Surrogate-model predictions

Crystal, Symmetry, System, Method, Remark, Result
monoclinic HfO2, -, nearest-neighbor pair of the hafnium vacancy and substitutional yttrium on the hafnium sublattice, ML-predicted HSE06, shallow levels aren't counted, "-1/-3 level, VBM-referenced 2.16 eV"
4H-SiC, -, B at a Si site next to a Li interstitial, estimated HSE06, -, binding energy with the Fermi level at the conduction band's bottom 1.21 eV
beta-Ga2O3, C2/m, Mo substituting for Ga with an interstitial Ga atom as its nearest neighbour, ML-predicted HSE06, shallow levels aren't counted, transition level above valence band (+2/+1) 3.64 eV
zinc-blende GaAs, F-43m, "As on Ga's site next to interstitial vanadium (V, which isn't a vacancy)", surrogate DFT-HSE06, shallow levels aren't counted, trap level E_t − E_v (2+/+) 0.23 eV